Learned estimates of DFT results for real and hypothetical materials (not first-principles results)

[ML-r2SCAN+rVV10 with HSE06 band edges] titanium nitride (001)/matlockite-type bismuth oxychloride (001) interface: electron barrier height = -0.43 eV
[ML-r2SCAN+rVV10 with HSE06 band edges] Cu₃Au(111)/rock salt-type potassium bromide (110) interface: electron barrier height = 2.47 eV
[ML-r2SCAN+rVV10 with HSE06 band edges] TiAl(101) on TeO2(100) (paratellurite structure): electron barrier height = 1.63 eV
[ML-r2SCAN+rVV10 with HSE06 band edges] rhodium(001)/zircon-type scandium phosphate (100) interface: electron barrier height = 2.53 eV
[ML-r2SCAN+rVV10 with HSE06 band edges] Pb(111) on LiF(001) (rock salt structure): electron barrier height = 6.00 eV
[ML-r2SCAN+rVV10 with HSE06 band edges] lithium(110)/boron nitride (0001) (layered boron nitride type) interface: electron barrier height = 1.64 eV
[ML-r2SCAN+rVV10 with HSE06 band edges] iridium(001)/scheelite-type calcium molybdate (112) interface: electron barrier height = 1.19 eV
[ML-r2SCAN+rVV10 with HSE06 band edges] titanium aluminide (101)/silica(100) (rutile type) interface: electron barrier height = 2.68 eV